These calculated values have been blurred a little, so none is exact

1. monoclinic HfO2, Ta_Hf-N_i complex: approximate HSE06 (remark: Ta_Hf–N_i(-2) can rearrange into a lower defect; Ta_Hf–N_i can rearrange into a lower defect; N_i(-3) can rearrange into a lower defect; the host may rearrange around N_i(-3); N_i can rearrange into a lower defect) energy released by the reaction Ta_Hf(+1) + N_i(-3) → Ta_Hf–N_i(-2) 1.48 eV